* film of Tl (0001) on HfO2 (001) (tetragonal zirconia structure): ML-r²SCAN+rVV10 film–substrate separation 2.63 Å
* film of In (101) on Al2O3 (01−12) (corundum structure): ML-r²SCAN+rVV10 film–substrate separation 2.51 Å